ML estimates (not simulated directly)

Compound, Theory, Remark, Conduction band offset ΔEc (positive if lower in GaAs0.5625Sb0.4375) [eV]
"GaAs1−xSbx (x = 0.4375)/Ge interface, (110) orientation, at the in-plane lattice constant of AlAs0.5P0.5", ML-HSE06 + spin-orbit coupling, this method failed a lab check, 0.01